Ti3Y in contact with a-HfO2 by ML-r2SCAN (remark: a learned potential made the glass; this method failed a lab check) -> effective work function 3.35 eV